# Output of a DFT surrogate for possibly hypothetical materials (not calculations)

## CrTi2P4 (No. 12), neutral titanium vacancy (V_Ti), at the Ti-rich extreme
ML-r²SCAN results
formation enthalpy: 4.35 eV

## ordered Zr0.2Ti0.8Pd (No. 123)
ML-r²SCAN results
plasma frequency: 4.41 eV

## Li2Ge4S9 (Imm2), Li migration by the vacancy mechanism, charge: 1, path: the easiest
ML-HSE06 on a learned potential's paths results
Em: 0.59 eV

## amorphous Si61Al39 oxynitride with 37% N
an ML model of a learned potential results
mass density (ρ): 2.76 g/cm³